Machine-learning estimates, not calculations

With ML-predicted HSE06, we obtain for the arsenic–platinum complex (AsSi–PtC) in 4H-SiC an association energy (Fermi level in the middle of the gap, energy cost of separating the pair) of 0.68 eV.